Values estimated by a neural network for known or invented materials (not first-principles results)

At the ML-r2SCAN level, cubic Gd₄RhIn in F-43m shows a vibrational free energy F_vib at T = 600 K of -242 meV/atom.
According to ML-r2SCAN, orthorhombic Mg₃Mn₂NiGe₆ in Pmm2 has an ε2 at 5 eV excluding the intraband (Drude) term of 9.2.
According to ML-r2SCAN, tetragonal SrPd₂Si₂ in I4/mmm has a Poisson's ratio σ of 0.293.
At the ML-r2SCAN level, tetragonal Sc₅Co₄Ga in P4/mmm shows an elastic tensor component C66 of 67.6 GPa.
At the ML-r2SCAN shifted to the HSE06 gap level, rhombohedral RbTaF₆ in R-3 shows a n(589 nm) of 1.49.
At the ML-r2SCAN level, orthorhombic Sr₂Nb₆Cu₉Ge₃ in Pmmm shows a Re(ε) at 633 nm of 0.9.
According to ML-r2SCAN+rVV10, orthorhombic Cs₂NaInAs₂ in Ibam has a mass density of 4.74 g/cm^3.
According to ML-r2SCAN+rVV10 with HSE06 band edges, ZnSe(110) with a Ti₂C(110) overlayer (remark: this method failed a lab check) has an EF − Ev at the interface of 1.83 eV.
At the ML-r2SCAN+U level, monoclinic MnHP₂O₇ in P2₁/c shows a predicted dE_g/d ln V of 0.01 eV.
At the ML-r2SCAN with HSE06 band edges level, a film of Ni₂In₃ on O-terminated diamond(001) (remark: this method failed a lab check) shows an EF − Ev at the interface of 1.99 eV.
According to ML-r2SCAN+rVV10, rhombohedral BaTi₄Se₈ in R-3m has an Im(ε) at 633 nm of 6.6.
At the ML-r2SCAN level, triclinic C₁₄H₂₀ClRhN₂Se in P-1 shows a r2SCAN band gap without spin-orbit coupling of 2.49 eV.
At the ML-r2SCAN level, Li2CaLa4Mg6Al2 in P4/nmm shows an electronic density of states at the Fermi level N(EF) of 0.574 per eV per atom.
At the ML-r2SCAN level, tetragonal Sr₂Gd₄Mg₂RuO₁₂ in I4/mmm shows a current spin polarisation P of -23 %.
According to ML-r2SCAN+rVV10, triclinic NiSO₃·5H₂O in P1 (for T = 300 K) has a median speed of heat-carrying phonons of 2.80 km/s.
According to ML-r2SCAN+rVV10, a-Sn₀.₇₂Pb₀.₂₈O₁.₁₄₇N₀.₃₈₂ (remark: a learned potential made the glass) has a mean coordination of the cations of 5.30.